Q: What does ML-r²SCAN+rVV10 give for Ce6IrPt in Cmmm?
A: The crystallographic density Dx is 9.5 g/cm3.

Task: estimate the ML-r²SCAN+U result for SrVS3 in P-1.
Answer: Poisson's ratio 0.308